# Machine-learning estimates for known or invented materials

Ca2BiAlSe5 [Pnma, No. 62]; ML-r2SCAN meta-GGA; shear modulus of elasticity 18.2 GPa
amorphous Ag71Zr17Te12; ML-r2SCAN+rVV10 (remark: a learned potential made the glass); formation energy relative to the pure elements -0.05 eV/atom
ZnNi3S4 [Pca21]; ML-r2SCAN+rVV10; predicted band-gap energy 0.00 eV
CaSrAl4C4 [P2/m, No. 10]; ML-r2SCAN meta-GGA; predicted band-gap energy 0.98 eV
Ga3PdBi2 [Pnma, No. 62]; ML-G0W0 with spin-orbit coupling; predicted band-gap energy 0.30 eV
amorphous Si0.85La0.08B0.07O0.476N0.966; ML-r2SCAN+rVV10 (remark: a learned potential made the glass); formation energy relative to the pure elements -1.67 eV/atom
Ag5(AsS4)Se [P4/nmm, No. 129]; ML-r2SCAN meta-GGA; low-frequency dielectric constant 14.6
β-Al1.5In0.25Ga0.25O3/β-Al1.25Ga0.75O3 heterojunction grown on β-AlGaO3(001); an ML model of a dielectric-dependent hybrid + SOC (remark: this method failed a lab check); conduction-band edge of β-Al1.25Ga0.75O3 above that of β-Al1.5In0.25Ga0.25O3 0.31 eV
Ac(OH)S [P3m1]; ML-r2SCAN meta-GGA; m_h* 1.24 m_0
Cs3Nb2I9 [P63/mmc, No. 194]; ML-r2SCAN+rVV10; effective mass of electrons 5.5 m_0
Hf2Zr2Hg2CN2 [P-3m1, No. 164]; ML-r2SCAN meta-GGA; shear modulus of elasticity 82 GPa
CaFrSeS [P3m1, No. 156]; ML-HSE06 hybrid DFT; predicted band-gap energy 1.78 eV
ScW2Al2 [P4/mbm, No. 127]; ML-r2SCAN meta-GGA; predicted band-gap energy 0.00 eV
Cs2VBr5 [I4mm]; ML-HSE06 hybrid DFT; predicted band-gap energy 2.81 eV
amorphous 29.2Al2O3·24.6La2O3·46.2SiO2; ML-r2SCAN+rVV10 (remark: a learned potential made the glass); density 4.13 g/cm3
Cu2HfO5 [P21/m, No. 11]; ML-HSE06 hybrid DFT; predicted band-gap energy 1.57 eV